Values estimated by a neural network for known or invented materials (not first-principles results).

Ta5CrRe6 (Cmmm, orthorhombic) / ML-DFT (r2SCAN) / incompressibility 295 GPa
Pb2HfO6 (121) surface (Pbcn, orthorhombic) / ML-DFT (r2SCAN) / IP 7.04 eV
SrPrNb2O3N3 (12-1) surface (Pm, monoclinic) / ML-DFT (r2SCAN) (remark: 4f levels left out) / IP 4.89 eV
1L-GaS in contact with Ti(10-11) / ML-r²SCAN+rVV10 / work per unit area to rigidly separate the interface 6.29 J/m²
TlY3O3(OH)5F (Cm, monoclinic) / ML-HSE06+D3 / predicted band gap 3.68 eV
amorphous Ta–Si–Te (35 at.% Ta, 20 at.% Si and 45 at.% Te) / ML-DFT (r2SCAN) (remark: a learned potential made the glass) / static dielectric constant 18.8
Al0.5625Ga0.4375N/In0.125Ga0.875N, (0001) orientation, at the in-plane lattice constant of ZnO / ML-HSE06 + spin-orbit coupling (remark: this method failed a lab check) / CBM of In0.125Ga0.875N relative to Al0.5625Ga0.4375N -0.95 eV
MgSe/Hg0.375Cd0.625S0.375Se0.625, (110) orientation, at the in-plane lattice constant of GaAs0.125Sb0.875 / ML-HSE06 + spin-orbit coupling (remark: this method failed a lab check) / CBM of Hg0.375Cd0.625S0.375Se0.625 relative to MgSe -1.55 eV